compound, symmetry, method, result
C₁₂H₂₄BrAuO₆, "R3̄, no. 148", ML-r2SCAN+rVV10, longitudinal sound speed 2.92 km/s
SnBiPb₅I₂F₁₃, "R3m, no. 160", ML-r2SCAN+rVV10 shifted to the HSE06 gap, refractive index at long wavelengths 2.05
In0.3125Al0.4375Ga0.25As0.1875P0.8125/Al0.25Ga0.75As0.9375Sb0.0625 on GaAs(001), -, ML-HSE06 with spin–orbit coupling, predicted second layer's gap 1.48 eV
Cu₂C₅OH₄SBr, "Pc, no. 7", ML-r2SCAN meta-GGA, gap slope with pressure 24 meV/GPa